Approximate values: calculated results with some random noise added.

Here the conduction band offset (Si0.5Ge0.5 less Si) for the Si0.5Ge0.5/Si(111) interface (remark: the alloy is an ordered stand-in) is given by approximate DFT (r2SCAN) as about 0.06 eV.
In approximate DFT (r2SCAN), the lowest energy found relative to the nearest pair (charge 0, 4.57 Å apart) associated with Mg on Zn's site next to S on O's site in wurtzite ZnO (P63mc) is -0.26 eV.
At the approximate DFT (r2SCAN) level, the upper bound on the migration barrier (in all three dimensions) for oxygen interstitial migration in 4H-SiC (q=0) is about 3.06 eV.
The approximate DFT (r2SCAN) conduction band offset (In0.5Ga0.5P less GaAs) for the In0.5Ga0.5P-on-GaAs(001) heterointerface is about 0.26 eV.
Property: segregation energy per defect; system: a Σ13(510) grain boundary in Mo with C for its tight atom; approximate r2SCAN (VASP, on a learned potential's structure, cutoff ev: 450, mesh ang: 32, semicore: True) value: -1.62 eV.
Checked the approximate hybrid DFT (HSE06) transition level below conduction band (-4/-5) for a vacancy of Si next to interstitial O in β-Si3N4 (P63/m) (remark: v_Si–O_i(-4) may not be converged; the host may rearrange around v_Si–O_i(-5); v_Si–O_i(-5) may not be converged; v_Si–O_i can rearrange into a lower defect) and got about 1.70 eV.
The approximate DFT (r2SCAN) vacancy formation energy for V_Rh-mediated Mg_Rh diffusion in fcc Rh is about 1.61 eV.
The short answer is that the approximate hybrid DFT (HSE06) transition level above valence band (+1/0) for magnesium substituting for aluminum next to oxygen substituting for nitrogen in wurtzite AlN is 0.0 eV.
Checked the approximate r2SCAN+rVV10 with HSE06 band edges conduction offset (film less substrate) for SiC (110) [F-43m] on PbF2 (110) and got 0.36 eV.
For I4/mmm K2HgO2(001) on C2/m Sc2Si2O7(110), the conduction offset (film less substrate) at the approximate r2SCAN+rVV10 with HSE06 band edges level of theory is -1.6 eV.
The approximate hybrid DFT (HSE06) result for the binding energy (positive if they attract) (between neutral defects) of boron substituting for carbon next to phosphorus substituting for carbon in 4H-SiC is 2.68 eV.
We consider cadmium substituting for gallium next to a missing phosphorus atom in zinc-blende GaP, for which the approximate DFT (r2SCAN) transition level above valence band (-1/-2) is about 1.6 eV.
Here the binding energy (positive if they attract) (between neutral defects) for lanthanum substituting for hafnium next to tantalum substituting for hafnium in ordered Hf0.5Zr0.5O2 (Pc, alloy in an ordered configuration) is given by approximate hybrid DFT (HSE06) as about 4.52 eV.
For the segregation energy from the bulk of C substituting for Ge in the amorphous layer at the Ti0.50(Si,Ge)0.50/Si0.5Ge0.5 interface (site 3, coordinated by 5 Ti, 1 Ge and 1 Si, sample 13), approximate HSE06 (VASP, unrelaxed) yields about -0.1 eV.
The approximate r2SCAN+rVV10 with HSE06 band edges number for the valence offset (film less substrate) of Bi2GeTe4 (0001) on tetragonal GeO2 (100) is about 4.0 eV.
Based on approximate hybrid DFT (HSE06), the binding energy (positive if they attract) (between neutral defects) for Cd on Ga's site next to O on N's site in wurtzite GaN (P63mc) is estimated at 4.14 eV.
Evaluating the migration barrier (in all three dimensions) for V_Si-mediated As_Si diffusion in diamond-cubic Si (q=-1, unpaired electrons: 2) (remark: If the spin changes on the way, to 0 unpaired electrons, the barrier in r2SCAN could be as low as 1.15 eV; If the spin changes on the way, to 0 unpaired electrons, the barrier in HSE06 could be as low as 1.19 eV) with approximate hybrid DFT (HSE06) gives 1.44 eV.
